Estimates for ideal, clean interfaces

Crystal; Theory; Remark; Result
Sn-ended CaSnO3 (010)/Au (001) interface; ML-estimated r2SCAN+rVV10; this method failed a lab check: a work of adhesion's change between two substrates; interface separation energy 1.2 J m-2
Co2FeAl (110) [Fm-3m]/LaRu2 (110) [Fd-3m] junction; ML-estimated r2SCAN+rVV10; -; work of separation per unit area 3.6 J m-2
Im-3m W(100) on Pnma MgB4(101); ML-estimated r2SCAN+rVV10; this method failed a lab check: work of separation; work of separation per unit area 3.8 J m-2
PrScO3 (001) [Pnma]/SiGe (110) [F-43m] junction; ML-estimated r2SCAN+rVV10; -; work of separation per unit area 1.7 J m-2
Gd2BiO2 (101) [I4/mmm]/YIr2 (100) [Fd-3m] junction; ML-estimated r2SCAN+rVV10; -; work of separation per unit area 2.4 J m-2
SrNbO3 (010) [Pnma]/SnF4 (001) [I4/mmm] junction; ML-estimated r2SCAN+rVV10; this method failed a lab check: work of separation; work of separation per unit area 3.2 J m-2
TaN (100) [Fm-3m]/TbTe (100) [Fm-3m] junction; ML-estimated r2SCAN+rVV10; -; work of separation per unit area 1.2 J m-2
La2SiO5 (−101)/Pb (001) interface; ML-estimated r2SCAN+rVV10; this method failed a lab check: a work of adhesion's change between two substrates; interface separation energy 0.4 J m-2
Fd-3m PrMg2(100) on I41/amd YSi2(001); ML-estimated r2SCAN+rVV10; -; work of separation per unit area 2.4 J m-2
Pm-3m NbO(100) on Fm-3m ZrN(100); ML-estimated r2SCAN+rVV10; -; work of separation per unit area 2.2 J m-2
Ag3Sn (100) [Pmmn]/HfTe2 (0001) [P-3m1] junction; ML-estimated r2SCAN+rVV10; -; work of separation per unit area 0.5 J m-2
CoGa (110) [Pm-3m]/BaSrTi2O6 (100) [I4mm] [perovskite (110)] junction; ML-estimated r2SCAN+rVV10; this method failed a lab check: work of separation; work of separation per unit area 1.1 J m-2